Nb2V4O9 [P6/mmm], (10-12) surface, from the bulk band edges by ML-HSE06 → ionisation energy 4.31 eV
monoclinic In₂AlAsP₂ [No. 5], (110) slab, from the bulk band edges by ML-r2SCAN → ionisation energy 5.37 eV
wurtzite-stannite Cu₂ZnSiS₄, (010) slab, from the bulk band edges by ML-r2SCAN → ionisation energy 5.15 eV
NH4(HF)3F [R3c], (01-12) surface, from the bulk band edges by ML-r2SCAN → ionisation energy 9.10 eV
rhombohedral V₃Sb₂AsS₁₅ [No. 160], (0001) slab, from the bulk band edges by ML-r²SCAN+rVV10 → ionisation energy 5.84 eV
tetragonal MgGa₂SiP₄ [No. 121], (102) slab, from the bulk band edges by ML-r2SCAN → ionisation energy 5.67 eV
monoclinic Gd₂Ti₂O₇ [No. 12], (201̄) slab, from the bulk band edges by ML-HSE06 → ionisation energy 7.96 eV
Mg2Ge [Fm-3m], (110) surface, from the bulk band edges by ML-r2SCAN → ionisation energy 3.87 eV
rhombohedral KScS₂ [No. 166], (0001) slab, from the bulk band edges by ML-HSE06 → ionisation energy 2.00 eV
Ba2MnTiS6 [R-3m], (10-11) surface, from the bulk band edges by ML-r²SCAN+rVV10 → ionisation energy 4.76 eV
tetragonal SrWO₄ [No. 88], (112) slab, from the bulk band edges by ML-HSE06 → ionisation energy 8.48 eV
monoclinic Sc₂Ti₂O₇ [No. 12], (010) slab, from the bulk band edges by ML-HSE06 → ionisation energy 7.72 eV
monoclinic Mg₂Si₂As₃P [No. 5], (001) slab, from the bulk band edges by ML-HSE06 → ionisation energy 5.14 eV
tetragonal MgSnN₂ [No. 115], (100) slab, from the bulk band edges by ML-HSE06 → ionisation energy 6.00 eV
La2Hf2O7 [C2/m], (100) surface, from the bulk band edges by ML-r2SCAN → ionisation energy 5.55 eV
monoclinic Cs₄Se₃ [No. 14], (110) slab, from the bulk band edges by ML-HSE06 → ionisation energy 3.30 eV